These calculated values have been blurred a little, so none is exact.

Based on approximate DFT-HSE06, the transition level above valence band (+1/0) for a defect pair of substitutional germanium and substitutional germanium in diamond (C) is estimated at 0.2 eV.
Density functional theory with approximate DFT-HSE06 puts the transition level above valence band (+1/0) for a defect pair of a boron-site vacancy and boron-site silicon in h-BN (#194) (remark: Si_B–v_B(+1) has rearranged away from the named sites) at 1.72 eV.
Going by approximate DFT-r2SCAN, the migration barrier (in all three dimensions) for V_Co-mediated Cu_Co diffusion in cubic CoSi2 (#225, fluorite-type) should be 2.71 eV.
The electron barrier from the first layer into the second that approximate HSE06 + SOC assigns to the junction between In0.375Al0.0625Ga0.5625As0.1875P0.0625Sb0.75 and AlP0.125Sb0.875 (substrate: GaSb(110)) is about 0.6 eV.
The short answer is that the approximate DFT-r2SCAN migration barrier (in all three dimensions) for interstitial phosphorus diffusion in cubic BAs (#216, zinc-blende, q=+1) is 1.2 eV.
Note that the approximate PBE0 binding energy (positive if they attract) (F_O(+1) + N_O(0) → F_O–N_O(+1)) for a defect pair of oxygen-site nitrogen and oxygen-site fluorine in rutile SnO2 is -0.1 eV.
What does approximate DFT-r2SCAN give for the partition energy (inside AlAs less inside GaAs) of Al- or Ga-site Mg at the AlAs-on-GaAs(001) interface (1.56 x 10^14 cm^-2)? 0.17 eV.
Note that the approximate DFT-r2SCAN lowest energy found relative to the nearest pair (charge 0, 4.77 Å apart) for a defect pair of hafnium-site lutetium and oxygen-site fluorine in m-HfO2 is about 0.36 eV.
For a film of Ta2Te3(20-1) on GST124(0001) (remark: this method failed a lab check: a barrier's change between two metals on one substrate), the hole barrier expected from approximate r2SCAN+rVV10 with HSE06 band edges is -0.4 eV.
The unrelaxed work of separation obtained with approximate DFT-r2SCAN for crystalline TaZrN2 on amorphous HfO2 with 7 O/nm² between them (remark: a learned potential made the glass) is about 5.0 J/m².
Our approximate r2SCAN+rVV10 with HSE06 band edges estimate of the electron barrier from the lower sheet into the upper for a HfSSe/tin monosulfide van der Waals heterostructure is about -1.60 eV.
This section concerns interstitial platinum diffusion in tetragonal SnO2 (#136, rutile, q=+2), whose migration barrier (along [0 0 1]) in approximate DFT-r2SCAN is 1.42 eV.
Within approximate PBE0, the transition level above valence band (0/-1) for a defect pair of hafnium-site tantalum and hafnium-site strontium in monoclinic HfO2 (#14) comes to about 1.49 eV.
The short answer is that the approximate DFT-r2SCAN free energy of segregation to grain boundaries for Al in hcp Co at 800 K is -0.2 eV.
When vanadium monoboride deposited on diamond(111) (remark: this method failed its lab check) is treated with approximate r2SCAN with HSE06 band edges, the electron barrier is about 4.32 eV.
The predicted segregation energy per defect for a Σ3(112) grain boundary in W with H in hole 1 and Si for its roomy atom, in a 3-fold cell, using approximate r2SCAN (Ansatz, on a learned potential's structure, mesh ang: 24), is about -0.7 eV.
If you need the segregation energy per defect for a Σ19(331) grain boundary in Rh, second form, with O for its tight atom, approximate r2SCAN (VASP, on a learned potential's structure, cutoff ev: 450, mesh ang: 32, semicore: True) gives about -1.19 eV.
The approximate DFT-HSE06 binding energy (positive if they attract) (Fermi level at the host's own trapped hole's level) for a defect pair of a lanthanum-site vacancy and lanthanum-site hafnium in A-La2O3 (remark: the host may rearrange around v_La(0)) is about 0.91 eV.
